Estimates, from a fitted model

The ML-estimated C_12 shown by K5O6Re is 24.9 GPa.